Surrogate-model predictions

cubic Sc2O3 [Ia-3], Li_Sc substitution beside an As atom occupying an O site | estimated HSE06 | Fermi-level-dependent binding energy at the conduction band's bottom: -0.14 eV
monoclinic HfO2, La_Hf-N_i pair | surrogate HSE06 (remark: shallow levels aren't counted) | -1/-2 charge-state transition energy above the VBM: 2.87 eV
4H-SiC [P63mc], nearest-neighbor pair of a N interstitial and a Zn_Si substitution | ML-HSE06 | binding energy (positive if they attract) (Fermi level at the conduction band's bottom): -0.7 eV
diamond cubic Si, Li_i defect as a nearest neighbour of interstitial N | estimated HSE06 (remark: shallow levels aren't counted) | +1/0 thermodynamic level below the CBM: 0.97 eV